Estimated by a model fitted to DFT

We ran ML-estimated r²SCAN+rVV10 on cubic BeTe(111)A deposited on tetragonal Ag2BaGeS4(100) and found that its work of separation is 1.08 J/m².

We ran ML-estimated r²SCAN+rVV10 on cubic ErMg(111) deposited on cubic MgAu(110) and found that its work of separation is 2.16 J/m².

We ran ML-estimated r²SCAN+rVV10 on Pb(111)/BaO-terminated BaZrO3(001) (remark: this method failed a lab check: a work of adhesion's change between two substrates) and found that its work of separation is 0.56 J/m².

When cubic V(110) deposited on rhombohedral MoS2(0001) is calculated with ML-estimated r²SCAN+rVV10 (remark: this method failed a lab check: work of separation), the work of separation is 2.19 J/m².

We ran ML-estimated r²SCAN+rVV10 on cubic YAg(110) deposited on cubic Nb3Pt(100) and found that its work of separation is 3.52 J/m².

We ran ML-estimated r²SCAN+rVV10 on orthorhombic Ti9Se2(010) deposited on cubic MnO(100) (remark: this method failed a lab check: work of separation) and found that its work of separation is 1.6 J/m².

When monoclinic NbTe2(10-1) deposited on cubic La2Sn2O7(100) is calculated with ML-estimated r²SCAN+rVV10 (remark: this method failed a lab check: work of separation), the work of separation is 0.69 J/m².

When tetragonal Zr2Ni(211) deposited on tetragonal Ni2B(110) is calculated with ML-estimated r²SCAN+rVV10, the work of separation is 4.8 J/m².

We ran ML-estimated r²SCAN+rVV10 on cubic ScAl3(111) deposited on tetragonal CuInSe2(103) (remark: this method failed a lab check: work of separation) and found that its work of separation is 1.57 J/m².

When Pnma MoO3(100) on P21/m ZrS3(001) is calculated with ML-estimated r²SCAN+rVV10, the work of separation is 0.21 J/m².

When cubic Ni(110) deposited on orthorhombic WTe2(001) is calculated with ML-estimated r²SCAN+rVV10, the work of separation is 1.71 J/m².

When cubic AgBr(100) deposited on orthorhombic Si2N2O(100) is calculated with ML-estimated r²SCAN+rVV10, the work of separation is 0.96 J/m².

We ran ML-estimated r²SCAN+rVV10 on TaN(10-10) [P-62m] deposited on tetragonal TaAs(101) and found that its work of separation is 3.17 J/m².

We ran ML-estimated r²SCAN+rVV10 on tetragonal TaRu(111) deposited on hexagonal NbN(10-10) and found that its work of separation is 3.85 J/m².

When trigonal MgBr2(0001) deposited on tetragonal CaWO4(112) is calculated with ML-estimated r²SCAN+rVV10, the work of separation is 0.23 J/m².

We ran ML-estimated r²SCAN+rVV10 on orthorhombic Mo2C(010) deposited on tetragonal MoSi2(110) and found that its work of separation is 4.28 J/m².

We ran ML-estimated r²SCAN+rVV10 on hexagonal HfB2(10-11) deposited on tetragonal NbIr(110) and found that its work of separation is 4.67 J/m².

When cubic SrZrO3(110) deposited on tetragonal CdSnAs2(110) is calculated with ML-estimated r²SCAN+rVV10, the work of separation is 1.22 J/m².

When hexagonal MoN(10-11) deposited on cubic Pt(110) is calculated with ML-estimated r²SCAN+rVV10, the work of separation is 4.07 J/m².

When P63/mmc MoS2(0001) on Pcca BiGaO3(010) is calculated with ML-estimated r²SCAN+rVV10, the work of separation is 0.25 J/m².

When AgMg(110)/LiTaO3(11−20) is calculated with ML-estimated r²SCAN+rVV10 (remark: this method failed a lab check: a work of adhesion's change between two substrates), the work of separation is 1.33 J/m².

When hexagonal Ru(0001) deposited on cubic Ca3PN(100) is calculated with ML-estimated r²SCAN+rVV10 (remark: this method failed a lab check: work of separation), the work of separation is 2.02 J/m².

When hexagonal AuSn(10-10) deposited on cubic PtP2(100) is calculated with ML-estimated r²SCAN+rVV10 (remark: this method failed a lab check: work of separation), the work of separation is 1.63 J/m².

When hexagonal Be(0001) deposited on tetragonal MgGeP2(101) is calculated with ML-estimated r²SCAN+rVV10 (remark: this method failed a lab check: work of separation), the work of separation is 1.21 J/m².